1. SrSnOTe (010) surface (space group Pnma, No. 62): ML-r2SCAN+rVV10 E$_{surf}$ 0.4 J m⁻²
2. Sr3HfIrO7 (space group I4mm): ML-r2SCAN bare plasma frequency ω$_{pl}$ 1.9 eV
3. Ag$_{2}$AlB$_{2}$ (space group P4/mbm, No. 127): ML-r2SCAN compression modulus 141 GPa
4. Tl(TeO$_{3}$)Cl (space group P2$_{1}$, No. 4): ML-HSE06 (remark: without LO-TO splitting) highest Γ-point phonon frequency 819 cm-1
5. orthorhombic CaSnO$_{3}$(010) with a chalcopyrite MgGeP$_{2}$(001) overlayer: ML-r2SCAN+rVV10 with HSE06 band edges VBO (film − the substrate) 2.7 eV
6. Hf$_{3}$Ta$_{3}$C$_{5}$ (100) surface (space group Cm, No. 8): ML-PBEsol E$_{vac}$ − E$_{F}$ 4.5 eV
7. a-Si$_{0.52}$Hf$_{0.36}$Al$_{0.12}$O$_{1.94}$: ML-r2SCAN with HSE06's shift (remark: a learned potential made the glass; this method failed a lab check) predicted band gap energy by the Tauc method 6.1 eV
8. Sr$_{0.5}$Pb$_{0.5}$Sn$_{0.5}$Ti$_{0.5}$O$_{3}$/K$_{0.5}$Na$_{0.5}$Ta$_{0.75}$Nb$_{0.25}$O$_{3}$ heterojunction (substrate: SrTiO$_{3}$(001)): an ML model of a dielectric-dependent hybrid with spin–orbit coupling (remark: this method failed a lab check) VBO (first layer − the second layer) 1.0 eV
9. orthorhombic InGaN$_{2}$(100) [wurtzite (11-20)]/tetragonal CdSnP$_{2}$(110) interface: ML-r2SCAN+rVV10 (remark: this method failed a lab check) interfacial work of separation 1.4 J m⁻²
10. BaY$_{3}$TlNiTe$_{7}$ (space group Cmcm, No. 63): ML-r2SCAN+rVV10 hole eff. mass 0.7 m_e
11. Ca$_{4}$YO$_{4}$N (space group I4/m, No. 87): ML-r2SCAN modulus of rigidity (G) 87 GPa
12. In$_{0.125}$Ga$_{0.875}$As$_{0.1875}$Sb$_{0.8125}$/In$_{0.75}$Al$_{0.25}$As$_{0.5625}$Sb$_{0.4375}$ heterojunction (substrate: InP(001)): ML-HSE06 with spin–orbit coupling (remark: this method failed a lab check) CBO (second layer − the first layer) -0.2 eV
13. monolayer SnS on AuAl2(111): ML-r2SCAN+rVV10 energy per unit area to separate the interface into unrelaxed slabs 1.2 J m⁻²
14. La$_{2}$Cu$_{5}$Ge$_{2}$P$_{6}$O$_{11}$ (space group P$\bar{1}$, No. 2), oxygen vacancy (V$_\text{O}$) diffusion, ion charge: -2, path: the easiest: ML-HSE06 on a learned potential's paths activation energy for migration 0.8 eV
15. WP$_{2}$ on a CdTe(110) substrate: ML-r2SCAN interface energy E$_{int}$ 1.5 J m⁻²
16. amorphous Zr62Ba17Si12Ti9 oxide: ML-r2SCAN with HSE06's shift (remark: a learned potential made the glass; this method failed a lab check) predicted band gap energy by the Tauc method 4.8 eV